formula & method & remark & result \\
\hline
a-Ga0.7Si0.3O1.65/GaN insulator-semiconductor interface & ML-r²SCAN with hybrid band edges & a learned potential made the glass; this method failed a lab check & conduction band offset ΔEc (positive if lower in GaN) 1.3 eV \\
a-Hf0.8Ho0.2O1.9/WSe2 monolayer insulator-semiconductor interface & ML-r²SCAN with hybrid band edges & a learned potential made the glass; this method failed a lab check; 4f levels left out & conduction band offset ΔEc (positive if lower in WSe2) 1.8 eV \\
a-Hf0.9Mg0.1O1.9/Si insulator-semiconductor interface & ML-r²SCAN with hybrid band edges & a learned potential made the glass; this method failed a lab check & conduction band offset ΔEc (positive if lower in Si) 1.6 eV \\
a-Be0.6Hf0.4O1.4/SiGe insulator-semiconductor interface & ML-r²SCAN with hybrid band edges, after melting in r²SCAN & this method failed a lab check & conduction band offset ΔEc (positive if lower in SiGe) 2.5 eV \\
a-Tb0.7Ba0.3O0.98N0.25/GaN insulator-semiconductor interface & ML-r²SCAN with hybrid band edges & a learned potential made the glass; this method failed a lab check; 4f levels left out & conduction band offset ΔEc (positive if lower in GaN) 0.8 eV \\
amorphous Ga0.6Nb0.4O1.9 on monolayer WS2 & ML-r²SCAN with hybrid band edges & a learned potential made the glass; this method failed a lab check & conduction band offset ΔEc (positive if lower in WS2) 0.5 eV \\
a-Tm0.9Ga0.1O1.5/4H-SiC insulator-semiconductor interface & ML-r²SCAN with hybrid band edges & a learned potential made the glass; this method failed a lab check; 4f levels left out & conduction band offset ΔEc (positive if lower in 4H-SiC) 0.0 eV \\
a-Sc0.7La0.3O1.5/WS2 monolayer insulator-semiconductor interface & ML-r²SCAN with hybrid band edges & a learned potential made the glass; this method failed a lab check & conduction band offset ΔEc (positive if lower in WS2) 3.0 eV \\
amorphous Ga2Si2O7 on SiGe3 & ML-r²SCAN with hybrid band edges, after melting in r²SCAN & this method failed a lab check & conduction band offset ΔEc (positive if lower in SiGe3) 1.7 eV \\
a-Ga0.9Er0.1O1.5/4H-SiC insulator-semiconductor interface & ML-r²SCAN with hybrid band edges & a learned potential made the glass; this method failed a lab check; 4f levels left out & conduction band offset ΔEc (positive if lower in 4H-SiC) -0.9 eV \\
a-Ga0.8La0.2O1.5/WSe2 monolayer insulator-semiconductor interface & ML-r²SCAN with hybrid band edges & a learned potential made the glass; this method failed a lab check & conduction band offset ΔEc (positive if lower in WSe2) 0.4 eV \\
a-Er0.6Sc0.4O1.5/AlGaAs2 insulator-semiconductor interface & ML-r²SCAN with hybrid band edges & a learned potential made the glass; this method failed a lab check; 4f levels left out & conduction band offset ΔEc (positive if lower in AlGaAs2) 1.3 eV \\